Formula; Symmetry; Theory; Remark; Predicted energy band gap [eV]
BeIn2SiN4; I-42m; ML-hybrid DFT (HSE06); -; 2.6
C11H14N2OS; P-1; ML-hybrid DFT (HSE06); -; 4.0
Rb2S; Pnma; ML-hybrid DFT (HSE06); -; 3.1
NaLiCO3; P-6; ML-hybrid DFT (HSE06); -; 6.3
La5Zr5In2Te12; Ama2; ML-hybrid DFT (HSE06); -; 0.0
NaAgHg2Cl6; C2/c; ML-hybrid DFT (HSE06); -; 2.8
ErAG (Er3Al5O12); -; ML-DD-r2SCANH; 4f levels left out; 8.1
GeSbSe; P-3m1; ML-hybrid DFT (HSE06); -; 0.0
SrCrCoP2; I-4m2; ML-hybrid DFT (HSE06); -; 0.0
Sr4SnAs4; P-43n; ML-hybrid DFT (HSE06); -; 1.5
Hf3SiSbS8; P4/mmm; ML-hybrid DFT (HSE06); -; 0.0
Hf6Zn2WO15; P1; ML-DD-RSH-CAM with spin-orbit coupling; -; 2.4
MnCu3O9; C2221; ML-hybrid DFT (HSE06); -; 1.0
C8H18Br2O4; P21; ML-hybrid DFT (HSE06); -; 6.3
Ca2Ge2SbP3; P-1; ML-G0W0 with spin-orbit coupling; -; 1.0
Li5MnBr4N; Cmc21; ML-GW (G₀W₀@r2SCAN); -; 4.9
SrNiO2; Cmcm; ML-hybrid DFT (HSE06); -; 2.8
Y5Sb4Se; Immm; ML-hybrid DFT (HSE06); -; 0.0
KGaGe2F8; P-1; ML-hybrid DFT (HSE06); -; 5.4
MgZn4S5; Imm2; an ML model of an optimally tuned hybrid with spin-orbit coupling; -; 4.2
CrGeMoO6; P42nm; ML-hybrid DFT (HSE06); -; 2.1
Sc4Ti2Cd2As2S11; C2/m; ML-hybrid DFT (HSE06); -; 0.7
Pb3TiO8; C2/c; ML-hybrid DFT (HSE06); -; 1.7
Sr9Sb2Te6; P-31m; ML-hybrid DFT (HSE06); -; 1.4
Ti3Ni2Ga3; Cmcm; ML-hybrid DFT (HSE06); -; 0.0
Li4RuIrO6; C2; ML-hybrid DFT (HSE06); -; 1.2
BaVSi2O7; Cmcm; ML-hybrid DFT (HSE06); -; 4.4
Tl4V2O9; C2/m; ML-hybrid DFT (HSE06); -; 2.4
TiSbAs2Se4S4; P2/m; ML-hybrid DFT (HSE06); -; 0.0
Ce2NiO2Se2; P-4m2; ML-hybrid DFT (HSE06); -; 0.1
HfTiO; P3m1; ML-hybrid DFT (HSE06); -; 0.0
IrBrO2F4; Cmmm; ML-hybrid DFT (HSE06); -; 1.0